Machine-learned estimates follow: all values approximate what the named method would give, and none is a calculation or measurement. Some random noise has been added.

Method: ML-predicted r2SCAN+rVV10; property: relaxed film-substrate work of separation; structure: TiO2(101) (rutile structure) coated with CoAl(110), with a sheet density of 5.0e14 H atoms per cm² at the boundary (remark: this method failed a lab check: a work of adhesion's change between two substrates); value: 1.27 J/m².
Estimated pair binding energy (neutral charge states, negative if unbound) for a defect pair in SiC (P63mc) with one Na atom in an interstitial position next to P on the C sublattice (ML-predicted HSE06): 1.0 eV.
As for Ru(0001) on B-ended ZrB2(0001) (aluminium diboride structure) with Al at 1/4 monolayer coverage between them (remark: this method has passed no lab check, and failed one on pairs that react), the relaxed work of separation (cost per unit area of detaching the film, with the impurity on the more favourable face) with ML-predicted r2SCAN+rVV10 comes out at 3.12 J/m².
If you need the segregation energy (dopant energy at the best interface site minus that inside the semiconductor) for interstitial Ni at the interface of VGe2 on Si(111) (remark: an idealized interface), ML-predicted r2SCAN gives -1.7 eV.
For the interfacial segregation energy (energy at the preferred interface site, taking the semiconductor interior as zero) for one Ga atom in place of a host Si atom at an interface site in the amorphous ScTaO4/Si(001) stack (remark: an idealized interface; a learned potential made the glass), the ML-predicted r2SCAN value is about -0.1 eV.
Checked the ML-predicted r2SCAN relaxed separation work for anti-anatase-type Mo2N(001) covered first with an amount of P equivalent to 1/3 ML and then with CuPd(110) (remark: not checked against measurements) and got 2.2 J/m².
